{"compound": "Na2Sn(OH)6", "space_group": "P2_1/c, No. 14", "method": "ML-DFT-r2SCAN", "strongest infrared line's intensity [km/mol]": 1830}
{"compound": "Ba2PuTiO6", "space_group": "Fm-3m, No. 225", "method": "ML-PBEsol+U", "strongest infrared line's intensity [km/mol]": 7102}
{"compound": "KHMn4O4Cl2", "space_group": "P1, No. 1", "method": "ML-DFT-r2SCAN", "strongest infrared line's intensity [km/mol]": 1044}
{"compound": "MgIn2Se2S2", "space_group": "R-3m", "method": "ML-r2SCAN+rVV10 and r2SCAN", "strongest infrared line's intensity [km/mol]": 845}
{"compound": "Ca2Te3S8", "space_group": "P-1, No. 2", "method": "ML-r2SCAN+U and HSE06", "strongest infrared line's intensity [km/mol]": 1200}
{"compound": "NiPSe4", "space_group": "P-1, No. 2", "method": "ML-r2SCAN+rVV10 and PBEsol+U", "strongest infrared line's intensity [km/mol]": 390}
{"compound": "K2MoO(P2O7)", "space_group": "P4bm, No. 100", "method": "ML-r2SCAN+U and HSE06", "strongest infrared line's intensity [km/mol]": 3260}
{"compound": "In6AlAs7", "space_group": "R3, No. 146", "method": "ML-r2SCAN+rVV10 and r2SCAN", "strongest infrared line's intensity [km/mol]": 892}
{"compound": "CaSnO3", "space_group": "C2/c", "method": "ML-DFT-r2SCAN", "strongest infrared line's intensity [km/mol]": 516}
{"compound": "DyZr2V2TeCl13", "space_group": "Amm2, No. 38", "method": "ML-DFT-r2SCAN", "strongest infrared line's intensity [km/mol]": 832}
{"compound": "SrGaF5", "space_group": "P2_12_12_1, No. 19", "method": "ML-DFT-r2SCAN", "strongest infrared line's intensity [km/mol]": 198}
{"compound": "MnSnGeO5", "space_group": "Pnma, No. 62", "method": "ML-r2SCAN+U and HSE06", "strongest infrared line's intensity [km/mol]": 754}
{"compound": "Ba3PrInO6", "space_group": "R-3c, No. 167", "method": "ML-DFT-r2SCAN", "strongest infrared line's intensity [km/mol]": 2313}
{"compound": "Ba2Nb2O7", "space_group": "Cmc2_1, No. 36", "method": "ML-DFT-r2SCAN", "strongest infrared line's intensity [km/mol]": 2850}
{"compound": "RbMnCl3", "space_group": "P6_3/mmc, No. 194", "method": "ML-r2SCAN+U+rVV10 and HSE06", "strongest infrared line's intensity [km/mol]": 282}
{"compound": "CrVSe6", "space_group": "P-1", "method": "ML-r2SCAN+U and HSE06", "strongest infrared line's intensity [km/mol]": 272}
{"compound": "PdWCl6", "space_group": "R-3, No. 148", "method": "ML-r2SCAN+U and HSE06", "strongest infrared line's intensity [km/mol]": 884}
{"compound": "MgCd3Te4", "space_group": "P-43m, No. 215", "method": "ML-r2SCAN+rVV10 and r2SCAN", "strongest infrared line's intensity [km/mol]": 597}
{"compound": "OsSbS", "space_group": "P21/c", "method": "ML-r2SCAN+rVV10 and r2SCAN", "strongest infrared line's intensity [km/mol]": 295}
{"compound": "Ca2FeCrSe6", "space_group": "P21/c", "method": "ML-r2SCAN+U and HSE06", "strongest infrared line's intensity [km/mol]": 556}
{"compound": "SiSe", "space_group": "Cmc21", "method": "ML-r2SCAN+rVV10 and r2SCAN", "strongest infrared line's intensity [km/mol]": 213}
{"compound": "Cs2CdV2O6Cl2", "space_group": "C2/m, No. 12", "method": "ML-DFT-r2SCAN", "strongest infrared line's intensity [km/mol]": 3100}
{"compound": "CdBeTe2", "space_group": "Pna2_1, No. 33", "method": "ML-DFT-r2SCAN", "strongest infrared line's intensity [km/mol]": 269}
{"compound": "Rb2AgSb", "space_group": "Cmcm, No. 63", "method": "ML-r2SCAN+rVV10 and r2SCAN", "strongest infrared line's intensity [km/mol]": 74}
{"compound": "Dy4O4Se3", "space_group": "Amm2, No. 38", "method": "ML-DFT-r2SCAN", "strongest infrared line's intensity [km/mol]": 2140}
{"compound": "Ba3InCrS6", "space_group": "R-3c, No. 167", "method": "ML-r2SCAN+U and HSE06", "strongest infrared line's intensity [km/mol]": 1339}
{"compound": "Ba3SiV2O9", "space_group": "C2, No. 5", "method": "ML-r2SCAN+U and HSE06", "strongest infrared line's intensity [km/mol]": 2088}
{"compound": "Rb2Se2", "space_group": "P-62m, No. 189", "method": "ML-r2SCAN+rVV10 and r2SCAN", "strongest infrared line's intensity [km/mol]": 69}
{"compound": "KHF2", "space_group": "I4/mcm, No. 140", "method": "ML-DFT-r2SCAN", "strongest infrared line's intensity [km/mol]": 3268}
{"compound": "CdBeSeS", "space_group": "P3m1", "method": "ML-DFT-r2SCAN", "strongest infrared line's intensity [km/mol]": 786}
{"compound": "K2Rb3Na2In3I14", "space_group": "P2_12_12_1, No. 19", "method": "ML-r2SCAN+rVV10 and r2SCAN", "strongest infrared line's intensity [km/mol]": 200}
{"compound": "Co2(AsO4)Cl", "space_group": "P2_1/m, No. 11", "method": "ML-r2SCAN+U and HSE06", "strongest infrared line's intensity [km/mol]": 759}